# Learned estimates of DFT results for possibly hypothetical materials

NdNbTeO6 in P-31c, (0001) surface, from the bulk band edges by ML-HSE06 (remark: 4f levels left out) => IP 6.14 eV